Estimates for ideal, clean interfaces

orthorhombic perovskite SrRuO3 (010) covered by orthorhombic IrSi (011)
functional: ML-r2SCAN+rVV10
work per unit area to separate the interface into two free surfaces: 2.4 J m-2

P4/mmm FePd(101) on P63/mmc Mg(0001)
functional: ML-r2SCAN+rVV10
work per unit area to separate the interface into two free surfaces: 2.8 J m-2

orthorhombic BaMgF4 (010) covered by α-Al (110)
functional: ML-r2SCAN+rVV10
remark: this method failed a lab check: work of separation
work per unit area to separate the interface into two free surfaces: 0.5 J m-2

rhombohedral MgAl2Se4 (0001) covered by paraelectric BaAl2O4 (0001)
functional: ML-r2SCAN+rVV10
work per unit area to separate the interface into two free surfaces: 0.3 J m-2

rhombohedral Ca2PI (10-14) covered by cubic HfN (100)
functional: ML-r2SCAN+rVV10
remark: this method failed a lab check: work of separation
work per unit area to separate the interface into two free surfaces: 0.9 J m-2

tetragonal Ga2Te5 (100) covered by MAX-phase Ti2AlN (0001)
functional: ML-r2SCAN+rVV10
remark: this method failed a lab check: work of separation
work per unit area to separate the interface into two free surfaces: 2.8 J m-2

rhombohedral CrI3 (0001) covered by tetragonal Ti5Si4 (100)
functional: ML-r2SCAN+rVV10
remark: this method failed a lab check: work of separation
work per unit area to separate the interface into two free surfaces: 1.3 J m-2

tetragonal NbAs (001) covered by orthorhombic NiGe (011)
functional: ML-r2SCAN+rVV10
work per unit area to separate the interface into two free surfaces: 3.7 J m-2

orthorhombic IrGe (011) covered by orthorhombic PtGe (001)
functional: ML-r2SCAN+rVV10
work per unit area to separate the interface into two free surfaces: 3.1 J m-2

anti-ThCr2Si2-type Gd2BiO2 (001) covered by orthorhombic Cr3C2 (001)
functional: ML-r2SCAN+rVV10
work per unit area to separate the interface into two free surfaces: 3.1 J m-2

Pnma CoB(110) on P4/mmm CoPt(001)
functional: ML-r2SCAN+rVV10
work per unit area to separate the interface into two free surfaces: 4.3 J m-2

hexagonal FeSn (20-21) covered by cubic Ni3Ge (110)
functional: ML-r2SCAN+rVV10
work per unit area to separate the interface into two free surfaces: 3.2 J m-2

I4/mmm Y2BiO2(001) on P63/m Si3N4(10-10)
functional: ML-r2SCAN+rVV10
remark: this method failed a lab check: work of separation
work per unit area to separate the interface into two free surfaces: 2.7 J m-2

Os (0001) on MgF2 (100)
functional: ML-r2SCAN+rVV10
remark: this method failed a lab check: a work of adhesion's change between two substrates
reversible work per unit area to separate the interface into two free surfaces: 0.5 J m-2

Pm-3m LaCd(110) on Fd-3m LaRu2(110)
functional: ML-r2SCAN+rVV10
work per unit area to separate the interface into two free surfaces: 2.9 J m-2

P63/mmc AuSn(10-11) on P63/mmc BaAgSb(0001)
functional: ML-r2SCAN+rVV10
remark: this method failed a lab check: work of separation
work per unit area to separate the interface into two free surfaces: 1.1 J m-2

I-42m Cu2WS4(001) on Ibam Na3AgO2(001)
functional: ML-r2SCAN+rVV10
work per unit area to separate the interface into two free surfaces: 0.4 J m-2

Fm-3m LaMg3(100) on Fd-3m LaRh2(110)
functional: ML-r2SCAN+rVV10
work per unit area to separate the interface into two free surfaces: 2.8 J m-2

trigonal Li2CeP2 (0001) covered by tetragonal BaNb4O6 (001)
functional: ML-r2SCAN+rVV10
remark: this method failed a lab check: work of separation
work per unit area to separate the interface into two free surfaces: 1.1 J m-2

Ni (001) on layered boron nitride-type BN (0001)
functional: ML-r2SCAN+rVV10
remark: this method failed its lab check
reversible work per unit area to separate the interface into two free surfaces: 0.5 J m-2

AlB2-type YSi2 (11-20) covered by fcc Rh (100)
functional: ML-r2SCAN+rVV10
work per unit area to separate the interface into two free surfaces: 4.3 J m-2

P63/mmc Zr(0001) on P-6m2 ZrTe(10-11)
functional: ML-r2SCAN+rVV10
work per unit area to separate the interface into two free surfaces: 2.8 J m-2

CuPd(110) on MoN(10−10) (δ-MoN structure)
functional: ML-r2SCAN+rVV10
remark: this method has passed no lab check, and failed one on pairs that react
reversible work per unit area to separate the interface into two free surfaces: 2.5 J m-2

cubic Mo3Si (111) covered by hexagonal Ru (0001)
functional: ML-r2SCAN+rVV10
work per unit area to separate the interface into two free surfaces: 5 J m-2

L12 ThRh3 (100) covered by α-Ta (110)
functional: ML-r2SCAN+rVV10
work per unit area to separate the interface into two free surfaces: 5.7 J m-2

hexagonal Re (0001) covered by L10 MnPt (101)
functional: ML-r2SCAN+rVV10
work per unit area to separate the interface into two free surfaces: 4.6 J m-2

orthorhombic TiSi (001) covered by trigonal Ta2C (0001)
functional: ML-r2SCAN+rVV10
work per unit area to separate the interface into two free surfaces: 4 J m-2

tetragonal Ta4N5 (100) covered by face-centered cubic Ag (100)
functional: ML-r2SCAN+rVV10
work per unit area to separate the interface into two free surfaces: 1.7 J m-2

Pbcn W2C(010) on P41212 SiO2(100)
functional: ML-r2SCAN+rVV10
remark: this method failed a lab check: work of separation
work per unit area to separate the interface into two free surfaces: 3 J m-2

orthorhombic Sr2SnS4 (100) covered by CsCl-type SmRh (110)
functional: ML-r2SCAN+rVV10
remark: this method failed a lab check: work of separation
work per unit area to separate the interface into two free surfaces: 1.4 J m-2

cubic SrO (100) covered by cubic YIr2 (110)
functional: ML-r2SCAN+rVV10
remark: this method failed a lab check: work of separation
work per unit area to separate the interface into two free surfaces: 1.6 J m-2

orthorhombic SnS (100) covered by half-Heusler TaRuSb (110)
functional: ML-r2SCAN+rVV10
work per unit area to separate the interface into two free surfaces: 1.3 J m-2